Estimated by a model fitted to DFT

ZrRu(100) deposited on MoP2(010)
functional: ML-predicted r2SCAN+rVV10
work per unit area to separate the interface into two free surfaces: 4.13 J/m2